| crystal | space group | case | functional | remark | result |
|---|---|---|---|---|---|
| YVO4 | Cmc2_1, #36 | substitutional Mg on the vanadium site, at the chemical potential limit most favorable to the defect | ML-r2SCAN with HSE06 band edges | further charges may be stable | formation energy (EF = Eg/2) 3.4 eV |
| Ga3CoO6 | P-1, #2 | substitutional Mn on the Ga site, at the chemical potential limit most favorable to the defect | ML-r2SCAN with HSE06 band edges | further charges may be stable | formation energy (EF = Eg/2) 0.6 eV |
| NaYSe2 | R-3m, #166 | Y monovacancy, at the chemical potential limit most favorable to the defect | ML-r2SCAN+rVV10 with HSE06 band edges | further charges may be stable | formation energy (EF = Eg/2) 1.9 eV |
| SrSe | Fm-3m, #225 | substitutional Li on the Sr site, at the chemical potential limit most favorable to the defect | ML-r2SCAN+rVV10 with HSE06 band edges | further charges may be stable | formation energy (EF = Eg/2) 0.3 eV |
| ordered Ge0.3125Si0.6875 | P1, #1 | substitutional B on the Ge site, at the chemical potential limit most favorable to the defect | ML-r2SCAN with HSE06 band edges | further charges may be stable | formation energy (EF = Eg/2) 0.6 eV |
| Y3AgGeS7 | Pnma | Y on Ag's site, in the growth that favours it most | ML-r2SCAN with HSE06 band edges | further charges may be stable | formation energy (EF = Eg/2) 1.9 eV |
| Ga2AsSb | P-4m2 | interstitial Co | an ML model of the study of a defect (r2SCAN+rVV10, against HSE06's band edges) | further charges may be stable | ΔHf of the defect at EF = E_VBM + Eg/2 in its most favorable growth limit 2.1 eV |
| BaAlGaSe2S2 | C2, #5 | substitutional Cr on the Ga site, at the chemical potential limit most favorable to the defect | ML-r2SCAN+rVV10 with HSE06 band edges | further charges may be stable | formation energy (EF = Eg/2) 1.2 eV |
| PuBr2F | P6_3/mmc, #194 | Pu monovacancy, at the chemical potential limit most favorable to the defect | ML-r2SCAN with HSE06 band edges | further charges may be stable | formation energy (EF = Eg/2) 1.8 eV |
| kotoite-type Mg3(BO3)2 | - | substitutional Ni on the Mg site, at the chemical potential limit most favorable to the defect | ML-r2SCAN with HSE06 band edges | further charges may be stable | formation energy (EF = Eg/2) 0.2 eV |
| ordered Cd0.75Mg0.25Te | I-42m, #121 | Cd interstitial | an ML model of the study of a defect (r2SCAN, against HSE06's band edges) | further charges may be stable | ΔHf of the defect at EF = E_VBM + Eg/2 in its most favorable growth limit 1.2 eV |
| BiCuPtS3 | P212121 | interstitial H, in the growth that favours it most | ML-r2SCAN with HSE06 band edges | further charges may be stable | formation energy (EF = Eg/2) 1.2 eV |
| uzonite (As4S5) | - | La interstitial | an ML model of the study of a defect (r2SCAN+rVV10, against HSE06's band edges) | further charges may be stable | ΔHf of the defect at EF = E_VBM + Eg/2 in its most favorable growth limit 3.0 eV |
| Sr2SiO4 | P21/c | Yb on Sr's site, in the growth that favours it most | ML-r2SCAN with HSE06 band edges | further charges may be stable | formation energy (EF = Eg/2) 0.0 eV |
| Mg3V2O8 | Cmce, #64 | substitutional Sn on the Mg site | an ML model of the study of a defect (r2SCAN, against HSE06's band edges) | further charges may be stable | ΔHf of the defect at EF = E_VBM + Eg/2 in its most favorable growth limit 0.3 eV |
| ZnAl2S4 | I-4, #82 | substitutional Sn on the S site, at the chemical potential limit most favorable to the defect | ML-r2SCAN with HSE06 band edges | further charges may be stable | formation energy (EF = Eg/2) 2.7 eV |
| V2O3(SeO3)2 | P2_1/c, #14 | S interstitial, at the chemical potential limit most favorable to the defect | ML-r2SCAN+rVV10 with HSE06 band edges | further charges may be stable | formation energy (EF = Eg/2) 1.3 eV |
| ScVO4 | I41/a | Au on Sc's site, in the growth that favours it most | ML-r2SCAN with HSE06 band edges | further charges may be stable | formation energy (EF = Eg/2) 2.5 eV |
| BiLaTe3 | R3m, #160 | Bi interstitial, at the chemical potential limit most favorable to the defect | ML-r2SCAN+rVV10 with HSE06 band edges | further charges may be stable | formation energy (EF = Eg/2) 1.4 eV |
| CuGa3P2S2 | Pm | S vacancy, in the growth that favours it most | ML-r2SCAN+rVV10 with HSE06 band edges | further charges may be stable | formation energy (EF = Eg/2) 1.7 eV |
| ZrNI | Pmmn, #59 | Zr monovacancy, at the chemical potential limit most favorable to the defect | ML-r2SCAN with HSE06 band edges | further charges may be stable | formation energy (EF = Eg/2) 5.1 eV |
| RbKSeO3 | P-3m1 | Cl on O's site | an ML model of the study of a defect (r2SCAN, against HSE06's band edges) | further charges may be stable | ΔHf of the defect at EF = E_VBM + Eg/2 in its most favorable growth limit 2.2 eV |
| AcBiSnO6 | P-31c, #163 | Bi interstitial, at the chemical potential limit most favorable to the defect | ML-r2SCAN with HSE06 band edges | further charges may be stable | formation energy (EF = Eg/2) 1.2 eV |
| P2O5 | Pnma | interstitial H, in the growth that favours it most | ML-r2SCAN+rVV10 with HSE06 band edges | further charges may be stable | formation energy (EF = Eg/2) 1.3 eV |